Properties predicted by machine learning for possibly hypothetical materials

When the point defect Sᵢ in orthorhombic BaLa₂PtS₅ (space group Cmm2) is calculated with ML-HSE06 hybrid DFT (remark: further charges may be stable), the charge-state transition level (1−/0) referenced to the VBM is 1.2 eV.
We ran ML-HSE06 hybrid DFT on Li on Be's site in BeTe (space group F-43m) (remark: further charges may be stable) and found that its charge-state transition level (1−/0) referenced to the VBM is 0.1 eV.
We ran ML-DD-RSH-CAM on the point defect Oᵢ in orthorhombic GeSi₂O₆ (space group P2₁2₁2₁) (remark: further charges may be stable) and found that its charge-state transition level (1−/0) referenced to the VBM is 6.1 eV.
We ran ML-HSE06 hybrid DFT on a vanadium atom occupying an aluminum lattice site in tetragonal ZnAl₂GeN₄ (space group I4̄2m) (remark: further charges may be stable) and found that its charge-state transition level (1−/0) referenced to the VBM is 3.9 eV.
We ran ML-HSE06 hybrid DFT on Ga on As's site in MgAs2 (space group I4122) (remark: further charges may be stable) and found that its charge-state transition level (1−/0) referenced to the VBM is 1.0 eV.
We ran ML-DD-RSH-CAM on the point defect Al_Ca in ekanite (Ca₂ThSi₈O₂₀) (remark: further charges may be stable) and found that its charge-state transition level (1−/0) referenced to the VBM is 8.2 eV.
When the point defect Mg_Ga in trigonal gallium phosphate (space group P3₁21) is calculated with ML-HSE06 hybrid DFT (remark: further charges may be stable), the charge-state transition level (1−/0) referenced to the VBM is 1.1 eV.
When the point defect C_O in double perovskite Ba₂ScSbO₆ is calculated with ML-DD-RSH-CAM (remark: further charges may be stable), the charge-state transition level (1−/0) referenced to the VBM is 4.2 eV.
We ran ML-DD-RSH-CAM on H on As's site in As2S3 (space group P-1) (remark: further charges may be stable) and found that its charge-state transition level (1−/0) referenced to the VBM is 1.8 eV.
We ran ML-r2SCAN+rVV10 with HSE06 band edges on Te on Sb's site in Rb2AgSb (space group Fm-3m) (remark: further charges may be stable) and found that its charge-state transition level (1−/0) referenced to the VBM is 1.7 eV.
When the point defect V_N in orthorhombic Zn₃MoN₄ (space group Pmn2₁) is calculated with ML-r2SCAN with HSE06 band edges (remark: further charges may be stable), the charge-state transition level (1−/0) referenced to the VBM is 2.6 eV.
When the point defect N_O in tetragonal Ca₃ZnO₄ (space group P4/mmm) is calculated with ML-HSE06 hybrid DFT (remark: further charges may be stable), the charge-state transition level (1−/0) referenced to the VBM is 1.7 eV.
We ran ML-DD-RSH-CAM on the point defect V_Te in monoclinic Ag₂Al₂Te₃O (space group C2) (remark: further charges may be stable) and found that its charge-state transition level (1−/0) referenced to the VBM is 1.5 eV.
We ran ML-DD-RSH-CAM on the point defect N_O in orthorhombic MgAlON (space group Pmc2₁) (remark: further charges may be stable) and found that its charge-state transition level (1−/0) referenced to the VBM is 2.2 eV.
When the point defect As_Si in trigonal Sr₃Ga₃SbSi₂O₁₄ (space group P321) is calculated with ML-HSE06 hybrid DFT (remark: further charges may be stable), the charge-state transition level (1−/0) referenced to the VBM is 4.1 eV.
We ran ML-r2SCAN+rVV10 with HSE06 band edges on Te vacancy in Ca6Mg2Te5AsP (space group P-1) (remark: further charges may be stable) and found that its charge-state transition level (1−/0) referenced to the VBM is 2.2 eV.
We ran ML-HSE06 hybrid DFT on the point defect Li_Lu in tetragonal Lu₅Ti₃Si₆N₁₇ (space group P4̄2m) (remark: further charges may be stable) and found that its charge-state transition level (1−/0) referenced to the VBM is 0.4 eV.
We ran ML-DD-RSH-CAM on Al on Si's site in KBaYSi2O7 (space group P21/c) (remark: further charges may be stable) and found that its charge-state transition level (1−/0) referenced to the VBM is 2.5 eV.
We ran ML-r2SCAN with HSE06 band edges on the point defect Br_S in tetragonal silicon disulfide (space group I4̄2d) (remark: further charges may be stable) and found that its charge-state transition level (1−/0) referenced to the VBM is 3.1 eV.
We ran ML-r2SCAN with HSE06 band edges on La on Hf's site in BaHf2O5 (space group C2/m) (remark: further charges may be stable) and found that its charge-state transition level (1−/0) referenced to the VBM is 1.0 eV.
We ran ML-DD-RSH-CAM on the point defect C_P in orthorhombic trilithium heptaphosphide (space group P2₁2₁2₁) (remark: further charges may be stable) and found that its charge-state transition level (1−/0) referenced to the VBM is 0.7 eV.
We ran ML-HSE06 hybrid DFT on the point defect V_Ge in rhombohedral MgGeTe₂ (space group R3̄m) (remark: further charges may be stable) and found that its charge-state transition level (1−/0) referenced to the VBM is 0.0 eV.
We ran ML-r2SCAN+rVV10 with HSE06 band edges on the point defect C_Sb in rhombohedral BeAlSbSe (space group R3m) (remark: further charges may be stable) and found that its charge-state transition level (1−/0) referenced to the VBM is 0.0 eV.
When the point defect W_Ta in monoclinic Mg₂TaN₃ (space group C2/m) is calculated with ML-DD-RSH-CAM (remark: further charges may be stable), the charge-state transition level (1−/0) referenced to the VBM is 2.2 eV.